- Mg3 Ni2 Y2 (space group C2/m, no. 12): ML-r²SCAN plasma energy ħω_p 3.85 eV
- Zr5Zn6InGa8Ni (space group Pmm2): ML-r²SCAN plasma energy ħω_p 3.49 eV
- Ag2 Rh2 Ti3 Zr9 (space group I4$_1$/amd, no. 141): ML-r²SCAN plasma energy ħω_p 1.96 eV
- Cs3Ge3As2PPd6 (space group I-4m2): ML-r²SCAN plasma energy ħω_p 3.36 eV
- Al1 Cu2 S3 (space group Cc, no. 9): ML-r²SCAN+rVV10 plasma energy ħω_p 2.39 eV
- ordered Na$_{0.5}$Li$_{0.5}$Sn (space group R$\bar{3}$m, no. 166): ML-r²SCAN plasma energy ħω_p 1.85 eV
- Co4 Ga2 In1 (space group Cmmm, no. 65): ML-r²SCAN plasma energy ħω_p 4.52 eV
- Ge2 Ni1 Sm1 (space group Cmcm, no. 63): ML-r²SCAN plasma energy ħω_p 4.56 eV
- Au1 V2 (space group C2/m, no. 12): ML-r²SCAN plasma energy ħω_p 2.76 eV
- Ba1 La1 Zn4 (space group P6/mmm, no. 191): ML-r²SCAN plasma energy ħω_p 3.36 eV
- Al3 Au4 Ca8 Sn9 (space group P$\bar{4}$m2, no. 115): ML-r²SCAN plasma energy ħω_p 2.81 eV
- Ir7 Mn3 Ni7 Pd3 Si12 (space group R$\bar{3}$m, no. 166): ML-r²SCAN plasma energy ħω_p 3.07 eV
- Ba1 C4 Fe1 U2 (space group Cmcm, no. 63): ML-r²SCAN plasma energy ħω_p 1.49 eV
- La7 Pt4 Rh1 (space group Cm, no. 8): ML-r²SCAN plasma energy ħω_p 2.52 eV
- Al1 Fe3 Ti2 (space group Cmcm, no. 63): ML-r²SCAN plasma energy ħω_p 2.91 eV
- Rh1 Te6 V3 (space group P6$_3$22, no. 182): ML-r²SCAN plasma energy ħω_p 0.95 eV
- Sc4AlPt3 (space group Pmm2): ML-r²SCAN plasma energy ħω_p 3.55 eV
- ZrZn10Pt5Au18 (space group Cm): ML-r²SCAN plasma energy ħω_p 4.48 eV
- Ru3 Ta5 (space group R$\bar{3}$m, no. 166): ML-r²SCAN plasma energy ħω_p 4.02 eV
- Ca2Ag3Si (space group R-3m): ML-r²SCAN plasma energy ħω_p 4.70 eV
- La4 N1 S1 Se2 (space group P2/m, no. 10): ML-r²SCAN+rVV10 plasma energy ħω_p 2.89 eV
- Gd1 Pd2 Si2 (space group I4/mmm, no. 139): ML-r²SCAN plasma energy ħω_p 4.96 eV
- Mg7 Nb3 (space group P6$_3$mc, no. 186): ML-r²SCAN plasma energy ħω_p 2.63 eV
- Al1 Cu1 In3 Rh4 (space group P4$_2$/mmc, no. 131): ML-r²SCAN plasma energy ħω_p 4.45 eV
- HoCu2Si2 (space group I4/mmm): ML-r²SCAN plasma energy ħω_p 5.00 eV
- HfPd6Sn (space group Fm-3m): ML-r²SCAN plasma energy ħω_p 2.48 eV
- CaGaAl (space group P63mc): ML-r²SCAN plasma energy ħω_p 2.04 eV
- C1 In3 Te3 Y8 (space group P$\bar{6}$2m, no. 189): ML-r²SCAN+rVV10 plasma energy ħω_p 1.95 eV
- Cu1 Ir4 La2 Ni3 (space group P$\bar{4}$m2, no. 115): ML-r²SCAN plasma energy ħω_p 2.89 eV
- Se1 Sn3 Th5 (space group P6$_3$/mcm, no. 193): an ML model of the bands' velocities (r²SCAN, with PBEsol's spin-orbit correction) Drude plasma frequency calculated with r2SCAN 2.34 eV
- Al1 Mg1 Yb1 (space group Pnma, no. 62): ML-r²SCAN plasma energy ħω_p 2.75 eV
- Ac3 Ga4 Pt4 (space group Immm, no. 71): ML-r²SCAN plasma energy ħω_p 3.69 eV